Estimated by a model fitted to DFT

cubic Mo3Si(110) grown on hexagonal Re(0001)
functional: ML-estimated r²SCAN+rVV10
work of separation: 5.1 J/m²

cubic Ag(110) grown on monoclinic HgCdO2(11-1)
functional: ML-estimated r²SCAN+rVV10
remark: this method failed a lab check: work of separation
work of separation: 1.2 J/m²

Pm-3m Ni3Si(100) on Pnma Sr3SiO(100)
functional: ML-estimated r²SCAN+rVV10
remark: this method failed a lab check: work of separation
work of separation: 2.1 J/m²

Fm-3m CrN(100) on Pnma BaCu2S2(001)
functional: ML-estimated r²SCAN+rVV10
work of separation: 1.3 J/m²

hexagonal Hf5Ge3(0001) grown on rhombohedral Bi2Se3(0001)
functional: ML-estimated r²SCAN+rVV10
remark: this method failed a lab check: work of separation
work of separation: 2.6 J/m²

Pm-3m TiTc(111) on Fd-3m NdPt2(100)
functional: ML-estimated r²SCAN+rVV10
work of separation: 4 J/m²

cubic ScS(100) grown on orthorhombic Ni3B(010)
functional: ML-estimated r²SCAN+rVV10
work of separation: 2.7 J/m²

P63/mmc Tm(0001) on P-3m1 La2O3(0001)
functional: ML-estimated r²SCAN+rVV10
remark: this method failed a lab check: work of separation
work of separation: 1.8 J/m²

hexagonal Pt2Ge(10-10) grown on tetragonal IrO2(101)
functional: ML-estimated r²SCAN+rVV10
work of separation: 2.1 J/m²

tetragonal WSi2(001) grown on cubic PbS(100)
functional: ML-estimated r²SCAN+rVV10
remark: this method failed a lab check: work of separation
work of separation: 1.2 J/m²

tetragonal Ga2Te5(100) grown on cubic ThO2(111)
functional: ML-estimated r²SCAN+rVV10
work of separation: 0.4 J/m²

Fddd TiSi2(010) on P4/mmm MnPt(101)
functional: ML-estimated r²SCAN+rVV10
work of separation: 3.1 J/m²

tetragonal LaOF(001) grown on tetragonal MgGeP2(001)
functional: ML-estimated r²SCAN+rVV10
work of separation: 1.6 J/m²

hexagonal MoP(10-11) grown on cubic Nb3Ge(110)
functional: ML-estimated r²SCAN+rVV10
work of separation: 4.5 J/m²

tetragonal CoGa3(111) grown on hexagonal Ti(0001)
functional: ML-estimated r²SCAN+rVV10
work of separation: 3.8 J/m²

hexagonal YGa2(0001) grown on trigonal Ta2C(0001)
functional: ML-estimated r²SCAN+rVV10
work of separation: 3.8 J/m²

orthorhombic Nb2B3(111) grown on rhombohedral Sb(0001)
functional: ML-estimated r²SCAN+rVV10
work of separation: 1.6 J/m²

Im-3m V(100) on Fd-3m PrPt2(111)
functional: ML-estimated r²SCAN+rVV10
work of separation: 3.5 J/m²

cubic TmAu(100) grown on rhombohedral Pt3Te4(0001)
functional: ML-estimated r²SCAN+rVV10
work of separation: 2.3 J/m²

P42/mnm MoO2(100) on Fm-3m PtIn2(111)
functional: ML-estimated r²SCAN+rVV10
work of separation: 0.9 J/m²

cubic InTe(111) grown on hexagonal NbSe2(0001)
functional: ML-estimated r²SCAN+rVV10
work of separation: 0.7 J/m²

cubic Pd(111) grown on hexagonal V2AlC(0001)
functional: ML-estimated r²SCAN+rVV10
work of separation: 5.4 J/m²

orthorhombic YGe3(010) grown on monoclinic CoGe(001)
functional: ML-estimated r²SCAN+rVV10
work of separation: 3.2 J/m²

Os(0001) on a quartz-type GeO2(0001) substrate
functional: ML-estimated r²SCAN+rVV10
remark: this method failed a lab check: a work of adhesion's change between two substrates
work of separation: 0.7 J/m²

Ni(001) on a N-terminated Ta2N(11−21) substrate
functional: ML-estimated r²SCAN+rVV10
remark: this method has passed no lab check, and failed one on pairs that react
work of separation: 3.5 J/m²

rhombohedral NiS(02-21) grown on cubic Ge(110)
functional: ML-estimated r²SCAN+rVV10
remark: this method failed a lab check: work of separation
work of separation: 1.6 J/m²

RuAl(110) on a LiCl(001) substrate
functional: ML-estimated r²SCAN+rVV10
remark: this method failed a lab check: a work of adhesion's change between two substrates
work of separation: 0.5 J/m²

cubic Ag(100) grown on tetragonal CaWO4(001)
functional: ML-estimated r²SCAN+rVV10
remark: this method failed a lab check: work of separation
work of separation: 0.5 J/m²

CuAu(101) on LiTaO3(10−10) (lithium niobate structure)
functional: ML-estimated r²SCAN+rVV10
remark: this method failed a lab check: a work of adhesion's change between two substrates
work of separation: 0.8 J/m²

Pnnm CaCl2(010) on P-4m2 AlInAs2(100) [zincblende (110)]
functional: ML-estimated r²SCAN+rVV10
work of separation: 1 J/m²

hexagonal NbN(10-10) grown on tetragonal CaHBr(001)
functional: ML-estimated r²SCAN+rVV10
remark: this method failed a lab check: work of separation
work of separation: 0.2 J/m²

C2/c SrGa4O7(001) on Fm-3m PbTe(110)
functional: ML-estimated r²SCAN+rVV10
work of separation: 0.9 J/m²